Estimates, from a fitted model

# ML-estimated band gap [eV]; ML-estimated atomic volume Ω [Å³/atom]
SrS0.8Se0.2: 4.02 27.8
RbDySiS4: 3.55 25.5
As0.49Dy0.51VO4: 2.67 12.72
GeNCl: 4.19 19.30
CaTi0.41Zr0.59O3: 3.75 12.12
Ge2BPSe6: 2.08 25.1
Ge0.9Sn0.1S: 1.51 21.6
La3AsS5Cl2: 2.99 25.0
Sm3Mo0.1W0.9I3O6: 2.40 20.0
LiAsSe1.96S0.04: 1.17 21.9
LaTa2NO5: 2.58 12.78
Ba4In4Se12Sn: 2.06 30.3
Mg3Sb1.95As0.05: 0.82 26.2
CsSe3: 1.62 34.4
KAlSe2: 3.54 28.3
Zr0.95Cu0.05O2: 4.11 11.36
NaPrSe2: 2.76 27.3
NaYTe2O6: 3.88 15.75
rubidium hydrogen sulfide: 4.42 25.3
As0.08Sb1.92Se3: 1.14 27.1
Mg2ZrSe2S2: 2.15 23.0
Cr2O0.75S2.25: 1.18 15.27
YAg3P2Se8: 1.87 24.3
Ge0.21Ti0.79O2: 3.12 10.65